ML-DFT (r2SCAN) predicts that Li3HSe (P-6) (temperature: 300) has a mean lattice thermal conductivity with one isotope of each element at 300 K by the Boltzmann equation in r2SCAN of 2.9 W/(m K).